In-Sb-Se glass (30 at.% Sb and 17 at.% Se, balance In) by ML-r²SCAN+rVV10 (remark: a learned potential made the glass) -> modulus of elasticity in tension 39.0 GPa